{"formula": "Pt1 S1 Se1", "sg": "P2_13", "case": "(201) slab", "xc": "ML-RPBE", "energy of oxygen adsorption with the revised Perdew–Burke–Ernzerhof (RPBE) functional [eV]": 1.42}
{"formula": "Cu8 Rh12 Sn10 Y5", "sg": "Pmna", "case": "(010) slab", "xc": "ML-RPBE", "energy of oxygen adsorption with the revised Perdew–Burke–Ernzerhof (RPBE) functional [eV]": -0.69}